Estimated by a model fitted to DFT

[ML-predicted r2SCAN+rVV10] P-31c Ti3O(10-10) on Pm-3n Mo3Ge(100): work of separation = 4.51 J m⁻²
[ML-predicted r2SCAN+rVV10] Im-3m W(110) on Immm CsS(101) (remark: this method failed a lab check: work of separation): work of separation = 0.41 J m⁻²
[ML-predicted r2SCAN+rVV10] R-3m KTbS2(10-14) on F-43m ZnSe(110): work of separation = 0.49 J m⁻²
[ML-predicted r2SCAN+rVV10] LaSeF(10-12) (P63/mmc) on top of BeO(10-10) (P63mc): work of separation = 1.2 J m⁻²
[ML-predicted r2SCAN+rVV10] Mo5Ge3(100) (I4/mcm) on top of SrSe(100) (Fm-3m) (remark: this method failed a lab check: work of separation): work of separation = 1.13 J m⁻²
[ML-predicted r2SCAN+rVV10] I4/mmm TaNi2(001) on I4/mcm W2B(001): work of separation = 5.31 J m⁻²
[ML-predicted r2SCAN+rVV10] R-3m Y2C(0001) on Fm-3m SrO(100) (remark: this method failed a lab check: work of separation): work of separation = 0.47 J m⁻²
[ML-predicted r2SCAN+rVV10] TiW(110) (Fd-3m) [bcc (110)] on top of CdSe(110) (F-43m) (remark: this method failed a lab check: work of separation): work of separation = 2.22 J m⁻²
[ML-predicted r2SCAN+rVV10] CdTe(110) (F-43m) on top of LiBr(110) (Fm-3m): work of separation = 0.23 J m⁻²
[ML-predicted r2SCAN+rVV10] Al(111) on W5Si3(101) (W5Si3 structure) (remark: this method has passed no lab check, and failed one on pairs that react): work of separation = 3.3 J m⁻²
[ML-predicted r2SCAN+rVV10] MoC(10-10) (P-6m2) on top of Li2Se(110) (Fm-3m) (remark: this method failed a lab check: work of separation): work of separation = 0.73 J m⁻²
[ML-predicted r2SCAN+rVV10] Co(0001) on B-terminated ZrB2(0001) (aluminium diboride structure) (remark: this method has passed no lab check, and failed one on pairs that react): work of separation = 5.27 J m⁻²
[ML-predicted r2SCAN+rVV10] BaZnF4(110) (Cmc21) on top of CaS(100) (Fm-3m): work of separation = 0.82 J m⁻²
[ML-predicted r2SCAN+rVV10] TiAl3(001) (I4/mmm) on top of PdCu3(100) (Pm-3m): work of separation = 4.68 J m⁻²
[ML-predicted r2SCAN+rVV10] ScGe2(010) (Cmcm) on top of RuAl(100) (Pm-3m): work of separation = 5.07 J m⁻²
[ML-predicted r2SCAN+rVV10] NbSe3(001) (P21/m) on top of CoAl(110) (Pm-3m): work of separation = 1.69 J m⁻²